Estimated by a model fitted to DFT

- monoclinic HfO2, Nb occupying one Hf site immediately neighbouring the F-on-O substitution: ML-estimated HSE06 binding energy (attraction positive) for F_O(+1) + Nb_Hf(+1) → F_O–Nb_Hf(+2) -0.31 eV
- SiC, Fe interstitial carrying total charge +1, 4H: ML-estimated r2SCAN migration barrier 2.2 eV